Machine-learning estimates, not calculations

According to ML-r²SCAN+rVV10, TaRu(111) on top of InGaP2(100) [zincblende (110)] (remark: this method failed a lab check: work of separation) has an ideal work of separation of 2.85 J/m^2.